Surrogate-model predictions

Calculations on an A15 Nb3Au(100)/fcc Co(110) stack with ML-predicted r2SCAN+rVV10 yield an interface separation energy of 4.28 J m⁻².
With ML-predicted r2SCAN+rVV10, we obtain for a tetragonal Zr2Ni(110)/cubic BaNbO3(111) stack an interface separation energy of 2.93 J m⁻².
Calculations on a monoclinic TaSb2(20-1)/tetragonal Zr2Ni(211) stack with ML-predicted r2SCAN+rVV10 yield an interface separation energy of 2.68 J m⁻².
Calculations on a L12 NbIr3(100)/tetragonal NbP(001) stack with ML-predicted r2SCAN+rVV10 yield an interface separation energy of 5.32 J m⁻².